Surrogate-model predictions

{"compound": "tetragonal RuO2(101) covered by tetragonal CuAu(110)", "method": "ML-predicted r²SCAN+rVV10", "work per unit area to separate the interface into two free surfaces [J/m2]": 1.6}
{"compound": "tetragonal SnO2(101) covered by cubic ScAl3(111)", "method": "ML-predicted r²SCAN+rVV10", "remark": "this method failed a lab check: work of separation", "work per unit area to separate the interface into two free surfaces [J/m2]": 4.2}
{"compound": "cubic CdSe(111)A covered by rhombohedral GeSb2Te4(0001)", "method": "ML-predicted r²SCAN+rVV10", "work per unit area to separate the interface into two free surfaces [J/m2]": 0.3}
{"compound": "Ti(0001) coating on ruthenium diboride-structured RuB2(210)", "method": "ML-predicted r²SCAN+rVV10", "remark": "this method has passed no lab check, and failed one on pairs that react", "reversible work per unit area to separate the interface into two free surfaces [J/m2]": 5.1}
{"compound": "I4/mmm Y2BiO2(103) on P63/mmc Be(0001)", "method": "ML-predicted r²SCAN+rVV10", "work per unit area to separate the interface into two free surfaces [J/m2]": 1.5}
{"compound": "rhombohedral RbErS2(10-14) covered by tetragonal Mo3B2(201)", "method": "ML-predicted r²SCAN+rVV10", "remark": "this method failed a lab check: work of separation", "work per unit area to separate the interface into two free surfaces [J/m2]": 1.3}
{"compound": "Ce(111) coating on orthorhombic perovskite-structured LaGaO3(100)", "method": "ML-predicted r²SCAN+rVV10", "remark": "this method failed a lab check: a work of adhesion's change between two substrates", "reversible work per unit area to separate the interface into two free surfaces [J/m2]": 2.5}
{"compound": "Pm-3m RuAl(111) on R-3m PdCoO2(0001)", "method": "ML-predicted r²SCAN+rVV10", "work per unit area to separate the interface into two free surfaces [J/m2]": 4.9}
{"compound": "rhombohedral LaAlO3(11-20) covered by rhombohedral LaCuO3(10-14)", "method": "ML-predicted r²SCAN+rVV10", "remark": "this method failed a lab check: work of separation", "work per unit area to separate the interface into two free surfaces [J/m2]": 3.2}
{"compound": "Fd-3m LuRh2(100) on R-3m KPrO2(10-14)", "method": "ML-predicted r²SCAN+rVV10", "remark": "this method failed a lab check: work of separation", "work per unit area to separate the interface into two free surfaces [J/m2]": 1.3}
{"compound": "Pd(111) coating on Co2Si-structured Ni2Si(101)", "method": "ML-predicted r²SCAN+rVV10", "remark": "this method has passed no lab check, and failed one on pairs that react", "reversible work per unit area to separate the interface into two free surfaces [J/m2]": 4.2}
{"compound": "cubic Mo(100) covered by hexagonal Tm(0001)", "method": "ML-predicted r²SCAN+rVV10", "work per unit area to separate the interface into two free surfaces [J/m2]": 3.7}